Estimates for ideal, clean interfaces

With surrogate r2SCAN+rVV10, we obtain for pyrochlore Ca₂Ta₂O₇(100) deposited on cubic C(110) a work of interfacial separation of 1.27 J m⁻².
Calculations on Fm-3m TaC(100) on P4/nmm LaCuOSe(101) with surrogate r2SCAN+rVV10 (remark: this method failed a lab check: work of separation) yield a work of interfacial separation of 1 J m⁻².
Calculations on F-43m GaAs(110) on Pnma SrSnO3(001) with surrogate r2SCAN+rVV10 yield a work of interfacial separation of 1.47 J m⁻².
Calculations on orthorhombic Ir₃Si₄(100) deposited on orthorhombic LaOS(110) with surrogate r2SCAN+rVV10 (remark: this method failed a lab check: work of separation) yield a work of interfacial separation of 2.21 J m⁻².
With surrogate r2SCAN+rVV10, we obtain for β-W(110) deposited on orthorhombic BaI₂(101) (remark: this method failed a lab check: work of separation) a work of interfacial separation of 1.07 J m⁻².
Calculations on B2 HoMg(100) deposited on monoclinic ZrS₃(001) with surrogate r2SCAN+rVV10 (remark: this method failed a lab check: work of separation) yield a work of interfacial separation of 3.13 J m⁻².
With surrogate r2SCAN+rVV10, we obtain for trigonal Ta₂C(101̄0) deposited on orthorhombic W₂C(010) a work of interfacial separation of 5.79 J m⁻².
Calculations on cubic Pd₃Sn(111) deposited on cubic PrB₆(111) with surrogate r2SCAN+rVV10 yield a work of interfacial separation of 2.41 J m⁻².
Calculations on hexagonal C(0001) deposited on half-Heusler YPtSb(100) with surrogate r2SCAN+rVV10 (remark: this method failed a lab check: work of separation) yield a work of interfacial separation of 0.29 J m⁻².
With surrogate r2SCAN+rVV10, we obtain for bcc V(110) deposited on bcc Ta(100) a work of interfacial separation of 4.52 J m⁻².
Calculations on Fdd2 Y3Ge5(001) on P63/mmc TaS2(0001) with surrogate r2SCAN+rVV10 yield a work of interfacial separation of 0.85 J m⁻².
With surrogate r2SCAN+rVV10, we obtain for hexagonal YGa₂(101̄1) deposited on rock-salt ThSe(100) a work of interfacial separation of 1.34 J m⁻².
Calculations on P63/mcm Hf5Ge3(10-11) on Ibam Ti6Ge5(011) with surrogate r2SCAN+rVV10 yield a work of interfacial separation of 3.24 J m⁻².
Calculations on W(110) on baddeleyite-structured ZrO₂(1̄11) with surrogate r2SCAN+rVV10 (remark: this method failed a lab check: a work of adhesion's change between two substrates) yield a work of separation (WoS) of 1.83 J m⁻².
Calculations on Cr(110) on YB₂(101̄1) with surrogate r2SCAN+rVV10 (remark: this method has passed no lab check, and failed one on pairs that react) yield a work of separation (WoS) of 3.81 J m⁻².
With surrogate r2SCAN+rVV10, we obtain for R-3m LiPb(10-11) on C2/c NdB3O6(10-1) (remark: this method failed a lab check: work of separation) a work of interfacial separation of 0.9 J m⁻².